At the ML-r2SCAN level, Ca3LaY2Pt4 (Imm2) shows an estimated VBM–CBM gap of 0.00 eV.